1. amorphous N46Hf47Fe7 oxide: ML-r2SCAN (remark: a learned potential made the glass) static relative permittivity 13.0
2. CoAl(110) deposited on cubic perovskite-type SrVO3(110): ML-r2SCAN+rVV10 (remark: this method failed a lab check) reversible work per unit area to separate the interface into two free surfaces 1.50 J m-2
3. SrTiO3/K0.5Na0.5Ta0.25Nb0.75O3 on SrTiO3(001): an ML model of a dielectric-dependent hybrid+SOC (remark: this method failed a lab check) VBM of SrTiO3 relative to K0.5Na0.5Ta0.25Nb0.75O3 0.32 eV
4. amorphous Ge24In25Se51: ML-r2SCAN with HSE06's shift (remark: a learned potential made the glass; this method failed a lab check) predicted optical band gap E_g from the Tauc plot 0.76 eV
5. Pt16Sn16S15 (P1): ML-r2SCAN effective mass of holes 0.53 m₀
6. Sr3GeO5 (P4/ncc): ML-r2SCAN optical dielectric constant calculated with r2SCAN 3.30
7. Co80La12Si8 glass: ML-r2SCAN (remark: a learned potential made the glass) formation energy relative to the pure elements -0.01 eV per atom
8. C8H6ClNO (P21/c): ML-r2SCAN static dielectric constant 4.21